Surrogate-model predictions for materials that may not exist

Calculations on the (211) surface of Mg6AlO8 (Fm-3m) with ML-r2SCAN yield an adsorption energy of F by r2SCAN of -0.9 eV. With ML-r2SCAN, we obtain for Ag6V2O13As2 (No. 15) a bulk modulus of 71 GPa. With ML-r2SCAN, we obtain for Zn2Be9C11N22 (No. 2) a bulk modulus of 100 GPa. With ML-r2SCAN, from the Fermi surface, we obtain for PbPd7Co4Fe14Nb21 (No. 2) a mean plasma frequency of 1.9 eV. With ML-r2SCAN+rVV10, we obtain for a (100) slab of Sn4Cd8TiGe3P16 (No. 82) (from the bulk band edges) an ionization potential of 5.4 eV. Calculations on Ba3AgSn3 (Imm2) with ML-r2SCAN+rVV10 yield a predicted band gap of 0.0 eV. With ML-r2SCAN, we obtain for Li7P3O11 (P-1) a hole mass of 13 m_e. Calculations on a-Ge21Si10As26S43 (at.%) with an ML model of a learned potential yield a density of 3.2 g/cm³.